Estimates, from a fitted model

Columns: ML-estimated energy gap [eV]; ML-estimated coefficient of thermal conductivity [W/(cm K)]; ML-estimated Hill shear modulus [GPa]
RbLu(SeO3)2: 4.93, 0.0159, 18
Cs1.98K0.02AgBiI6: 1.79, 0.00301, 7.9
CsDyHgSe3 (Cmcm): 2.44, 0.0058, 16
Li0.92Na0.08EuH3 (Pm-3m): 1.54, 0.0491, 38
NSb: 1.38, 0.121, 43
B2SeI2O11: 4.18, 0.0198, 22
SrVO4: 2.82, 0.0300, 30
K4Ta2O11: 4.43, 0.0133, 16
P1.5Te0.5Se (P63/mmc, No. 194): 1.58, 0.0149, 11
CsSn0.42Ge0.58Br3: 2.05, 0.00430, 8
Zn2FeNO2: 1.80, 0.0498, 46
SbPbS2Cl: 1.78, 0.0066, 17
Na0.15Rb0.85HgSbSe3: 1.69, 0.00344, 10
LaTi6N9: 1.03, 0.0420, 130
Al0.9Ga0.1As (F-43m, No. 216): 2.23, 0.226, 43
Cu8SnTe6: 0.63, 0.0109, 21
Ti0.14Zr0.86O2 (P21/c, No. 14): 4.01, 0.0359, 90
SnGaS: 1.23, 0.074, 20
CsZn4Ga5Se12: 2.51, 0.0153, 21
Ge0.05Mn0.95S2: 1.88, 0.0350, 34
Co2HfC10Br2O10: 3.66, 0.0373, 12
KLaC8O8: 3.45, 0.0297, 16
Na2CoAs2H2O6: 3.02, 0.0138, 20
Cd0.98In0.02S: 2.47, 0.090, 17